Machine-learning estimates, not calculations

formula, space group, system, theory, remark, result
Cu2O, Pn-3m, N at an O site paired with a missing O atom, surrogate HSE06, -, pair binding energy (N_O(+1) + v_O(0) → N_O–v_O(+1)) 0.24 eV
monoclinic HfO2, -, one Ta atom in place of a host Hf atom immediately neighbouring one Cu atom in an interstitial position, surrogate HSE06, shallow levels aren't counted, ε(-1/-2) above the valence band maximum 5.43 eV
4H-SiC, P63mc, nearest-neighbor pair of a Sn atom occupying a C site and Ga at a Si site, ML-estimated HSE06, -, binding energy (positive if they attract) (Ga_Si(0) + Sn_C(+2) → Ga_Si–Sn_C(+2)) 1.27 eV
diamond cubic Si, Fd-3m, Cr_i defect in the first coordination shell of a single N interstitial, surrogate HSE06, -, neutral binding energy 2.17 eV
diamond-cubic Ge, -, S_Ge-Li_i pair, ML-predicted HSE06, shallow levels aren't counted, ε(+1/-1) referenced to the valence band edge 0.73 eV
"SiGe, ordered as zinc blende (the real alloy is random)", -, phosphorus on the silicon site next to substitutional selenium on the silicon sublattice, surrogate HSE06, shallow levels aren't counted, thermodynamic charge transition level (+1/0) from the valence band 1.02 eV
α-quartz SiO2, -, Sr_Si-V_O pair, ML-predicted HSE06, -, binding energy evaluated at the conduction band's bottom 1.23 eV
AlN, P63mc, "interstitial Mn atom [+2], wurtzite", ML-predicted r2SCAN, -, migration energy 2.07 eV
orthorhombic Si2N2O, -, Hf on Si's site next to interstitial Cl, surrogate HSE06, -, energy released by the reaction Hf_Si(0) + Cl_i(+1) → Hf_Si–Cl_i(+1) 0.78 eV
wurtzite GaN, P63mc, In on Ga's site next to Re on Ga's site, surrogate HSE06, -, binding energy (positive if they attract) (In_Ga(0) + Re_Ga(0) → In_Ga–Re_Ga(0)) 0.09 eV
θ-Al2O3, -, 1NN complex of Si occupying one Al site with Lu occupying one Al site, ML-estimated HSE06, shallow levels aren't counted, energy of the +1/-1 transition above the valence band top 5.88 eV
Sc2O3, Ia-3, "Cu migration by the interstitial mechanism, bixbyite, charge +2", ML-HSE06, -, migration barrier 1.13 eV